ML-r2SCAN+rVV10 predicts that glassy Sb48As29Te14Se9 (remark: a learned potential made the glass) has a density of 5.78 g/cm³.
ML-DFT-r2SCAN gives a (011)-oriented surface of KTaSe3 in Pnma an ionization energy of 5.05 eV.
ML-r2SCAN with HSE06 band edges predicts that O vacancy in ZnHfO3 in R-3c (remark: further charges may be stable) has a transition level above valence band (0/-1) of 4.86 eV.
ML-DFT-r2SCAN predicts that Sc8TaBr6 in R-3 has a plasma energy in r2SCAN of 1.26 eV.
ML-RPBE predicts that a (011)-oriented surface of K3La3Zn2Ge5B18 in Immm has an adsorption energy of OH by RPBE of -1.21 eV.
ML-r2SCAN+rVV10 with HSE06 band edges gives tetragonal Ta2Si(101)/cubic SrSe(100) (remark: this method failed a lab check) an electron barrier of 0.47 eV.
ML-DD-r2SCANH with spin-orbit coupling predicts that α-PbAlO(BO3) has an estimated band gap of 5.04 eV.
ML-HSE06 + SOC predicts that a GaN/InGaN (In content 6.25%) heterostructure (substrate: In0.125Ga0.875N(0001)) (remark: this method failed a lab check) has a hole barrier from the first layer into the second of 0.00 eV.